{"compound": "amorphous B62Y26Zr12 oxide", "method": "ML-r²SCAN with HSE06's shift", "remark": "a learned potential made the glass; this method failed a lab check", "refractive index at a wavelength of 633 nm": 1.769}